Q: What does ML-r2SCAN give for Ba2Mg3Zn6 [Cmmm]?
A: The interband ε2 at 5 eV is 3.00.